* BeS (beryllium sulphide) (#180), (101̄2) surface plane: ML-r2SCAN+rVV10 ionization energy 6.6 eV
* MgP2N4 (Pna21), (120) surface: ML-r2SCAN+rVV10 ionization energy 5.4 eV
* InHgF₅ (#15), (111̄) surface plane: ML-r2SCAN ionization energy 8.8 eV
* ThLi₂Rb₂O₄ (#12), (101̄) surface plane: ML-r2SCAN ionization energy 3.2 eV